Machine-learning estimates, not calculations

Cu2ZnGeSe4(001) covered by CaCd2Sb2(0001) by ML-predicted r²SCAN+rVV10 => work per unit area to separate the interface into two free surfaces 0.63 J m⁻²
I4/mcm Co2B(110) on R-3m PdCoO2(01-15) by ML-predicted r²SCAN+rVV10 => work per unit area to separate the interface into two free surfaces 3.24 J m⁻²
ScB12(110) covered by Pd7Se2(001) by ML-predicted r²SCAN+rVV10 => work per unit area to separate the interface into two free surfaces 3.13 J m⁻²
SrUO4(01-12) covered by ZrGe2(010) by ML-predicted r²SCAN+rVV10 (remark: this method failed a lab check: work of separation) => work per unit area to separate the interface into two free surfaces 2.23 J m⁻²
P6/mmm CoSn(10-10) on P4bm Ba2TiSi2O8(100) by ML-predicted r²SCAN+rVV10 (remark: this method failed a lab check: work of separation) => work per unit area to separate the interface into two free surfaces 0.97 J m⁻²
Pm-3n V3Ge(100) on I41/a ZrGeO4(001) by ML-predicted r²SCAN+rVV10 (remark: this method failed a lab check: work of separation) => work per unit area to separate the interface into two free surfaces 2.55 J m⁻²
Cmcm ScGe2(010) on Fd-3m Si(110) by ML-predicted r²SCAN+rVV10 (remark: this method failed a lab check: work of separation) => work per unit area to separate the interface into two free surfaces 2.47 J m⁻²
I41md TaP(001) on P-3m1 CaI2(0001) by ML-predicted r²SCAN+rVV10 (remark: this method failed a lab check: work of separation) => work per unit area to separate the interface into two free surfaces 0.47 J m⁻²
Pm-3m MgAu(110) on P6/mmm TaB2(10-12) by ML-predicted r²SCAN+rVV10 => work per unit area to separate the interface into two free surfaces 2.44 J m⁻²
TaC(100) covered by CaTi2O4(001) by ML-predicted r²SCAN+rVV10 => work per unit area to separate the interface into two free surfaces 1.64 J m⁻²
I4/mmm TiH2(101) on R-3m CuInO2(11-20) by ML-predicted r²SCAN+rVV10 (remark: this method failed a lab check: work of separation) => work per unit area to separate the interface into two free surfaces 1.81 J m⁻²
Gd2BiO2(101) covered by Ni(110) by ML-predicted r²SCAN+rVV10 => work per unit area to separate the interface into two free surfaces 2.21 J m⁻²
Pnma Cr3C2(100) on Pnma CaZrO3(010) by ML-predicted r²SCAN+rVV10 (remark: this method failed a lab check: work of separation) => work per unit area to separate the interface into two free surfaces 2.23 J m⁻²
Sc3InN(111) covered by MnAl(001) by ML-predicted r²SCAN+rVV10 => work per unit area to separate the interface into two free surfaces 2.89 J m⁻²
NiF2(110) covered by Si(110) by ML-predicted r²SCAN+rVV10 => work per unit area to separate the interface into two free surfaces 1.18 J m⁻²
TaNi3(100) covered by Zr2Si(211) by ML-predicted r²SCAN+rVV10 => work per unit area to separate the interface into two free surfaces 4.06 J m⁻²
Pm-3m NiAl(111) on P63/mmc Ti3SiC2(0001) by ML-predicted r²SCAN+rVV10 => work per unit area to separate the interface into two free surfaces 4.36 J m⁻²
Pb(100) covered by Fe3Si(100) by ML-predicted r²SCAN+rVV10 => work per unit area to separate the interface into two free surfaces 1.92 J m⁻²
CaSe(100) covered by monoclinic Ga2O3(100) by ML-predicted r²SCAN+rVV10 => work per unit area to separate the interface into two free surfaces 0.45 J m⁻²
P63/mmc Nd(0001) on Pnma Ni2Ge(100) by ML-predicted r²SCAN+rVV10 => work per unit area to separate the interface into two free surfaces 3.09 J m⁻²
Zr-terminated SrZrO3(101) (orthorhombic perovskite type)/Cd(0001) interface by ML-predicted r²SCAN+rVV10 (remark: this method failed a lab check: a work of adhesion's change between two substrates) => reversible work per unit area to separate the interface into two free surfaces 0.64 J m⁻²
SnO(001) covered by Si3Ge(110) [diamond structure (100)] by ML-predicted r²SCAN+rVV10 => work per unit area to separate the interface into two free surfaces 0.96 J m⁻²
Tc(10-10) covered by V3Si(100) by ML-predicted r²SCAN+rVV10 => work per unit area to separate the interface into two free surfaces 4.99 J m⁻²
MgSiAs2(001) covered by LaOBr(001) by ML-predicted r²SCAN+rVV10 => work per unit area to separate the interface into two free surfaces 0.29 J m⁻²
Dy(10-11) covered by CuAl(11-2) by ML-predicted r²SCAN+rVV10 => work per unit area to separate the interface into two free surfaces 2.77 J m⁻²
Y-terminated YB2(0001) (aluminium diboride type)/Cr(110) interface by ML-predicted r²SCAN+rVV10 (remark: this method has passed no lab check, and failed one on pairs that react) => reversible work per unit area to separate the interface into two free surfaces 3.05 J m⁻²
LaMg(111) covered by Ru(0001) by ML-predicted r²SCAN+rVV10 => work per unit area to separate the interface into two free surfaces 3.14 J m⁻²
Na3P(10-10) covered by SiO2(101) [P4_12_12] by ML-predicted r²SCAN+rVV10 => work per unit area to separate the interface into two free surfaces 2.5 J m⁻²
Ta-terminated Ta2N(0001) (ε-Fe2N type)/Ti(0001) interface by ML-predicted r²SCAN+rVV10 (remark: this method has passed no lab check, and failed one on pairs that react) => reversible work per unit area to separate the interface into two free surfaces 5.13 J m⁻²
Ga2O3(010) (β-gallia structure)/Ba(110) interface by ML-predicted r²SCAN+rVV10 (remark: this method failed a lab check: a work of adhesion's change between two substrates) => reversible work per unit area to separate the interface into two free surfaces 2.81 J m⁻²
SnS(100) covered by CdTe(111)B by ML-predicted r²SCAN+rVV10 => work per unit area to separate the interface into two free surfaces 0.43 J m⁻²
Li3PO4(101) covered by BaZnOS(010) by ML-predicted r²SCAN+rVV10 => work per unit area to separate the interface into two free surfaces 0.55 J m⁻²